Formula & Functional & Remark & Interfacial work of separation [J/m²] \\
\hline
Pd (001)/rock salt-type TiC (001) interface & ML-r2SCAN+rVV10 & this method failed a lab check & 3.29 \\
W(110) on W2B(101) (CuAl2 structure) & ML-r2SCAN+rVV10 & this method failed a lab check & 5.72 \\
V (110)/rock salt-type CaO (001) interface & ML-r2SCAN+rVV10 & this method failed a lab check & 1.25 \\
Cu (111)/W5Si3-type W$_{5}$Si$_{3}$ (101) interface & ML-r2SCAN+rVV10 & this method failed a lab check & 3.55 \\
Ir (111)/orthorhombic perovskite-type NaTaO$_{3}$ (010) interface & ML-r2SCAN+rVV10 & this method failed a lab check & 0.68 \\
Rh (111)/scheelite-type LiYF$_{4}$ (101) interface & ML-r2SCAN+rVV10 & this method failed a lab check & 0.54 \\
CuAu (101)/C40-type TaSi$_{2}$ (0001) interface & ML-r2SCAN+rVV10 & this method failed a lab check & 3.04 \\
Pt$_{3}$Sn (111)/TiO$_{2}$ (001) (brookite type) interface & ML-r2SCAN+rVV10 & this method failed a lab check & 0.95 \\